# Machine-learning estimates for real and hypothetical materials (not simulated directly)

ML-r2SCAN+rVV10 run on tetragonal SnHgCu2Te4 (I-4, No. 82) finished: enthalpy of formation = -0.15 eV per atom